Estimated by a model fitted to DFT

When Nb₂AlC(0001) grown on Li₂CeN₂(0001) is calculated with ML-predicted r2SCAN+rVV10 (remark: this method failed a lab check: work of separation), the work of separation is 1 J/m^2.

When Pnma PdSi(011) on I4/mmm K2HgO2(110) is calculated with ML-predicted r2SCAN+rVV10 (remark: this method failed a lab check: work of separation), the work of separation is 2.08 J/m^2.

We ran ML-predicted r2SCAN+rVV10 on cubic GeTe(110) grown on TiS₂(0001) and found that its work of separation is 0.39 J/m^2.

When Fm-3m DyH2(111) on Imm2 Cu2SnTe3(101) is calculated with ML-predicted r2SCAN+rVV10, the work of separation is 1.21 J/m^2.

We ran ML-predicted r2SCAN+rVV10 on Im-3m Cr(100) on P21/c MoO2(010) and found that its work of separation is 2.66 J/m^2.

We ran ML-predicted r2SCAN+rVV10 on Pnma Pt2Ge3(100) on Pm-3m YMg(111) and found that its work of separation is 3.47 J/m^2.

When P63/mmc Cd(10-10) on Cmcm HfGe2(021) is calculated with ML-predicted r2SCAN+rVV10, the work of separation is 1.23 J/m^2.

We ran ML-predicted r2SCAN+rVV10 on ZrRu(100) grown on Ta₂C(101̄0) and found that its work of separation is 6.11 J/m^2.